Machine-learning estimates, not calculations

Within ML-r²SCAN+rVV10, I4/mmm Ca4Sb2O(001) on P-6m2 GaSe(0001) is found to have a work of separation of 0.3 J m-2.

the rhombohedral PdCoO2(0001)/hexagonal cadmium selenide (11-20) interface was studied in ML-r²SCAN+rVV10 (remark: this method failed a lab check: work of separation), where its work of separation equals 2.1 J m-2.

copper(111) bonded to B-type pentoxide-structured tantalum pentoxide (111) was studied in ML-r²SCAN+rVV10 (remark: this method failed a lab check: a work of adhesion's change between two substrates), where its work of separation equals 0.9 J m-2.

Within ML-r²SCAN+rVV10, the tetragonal Hf5Te4(110)/stannite-type Cu2CdSnTe4(101) interface (remark: this method failed a lab check: work of separation) is found to have a work of separation of 1 J m-2.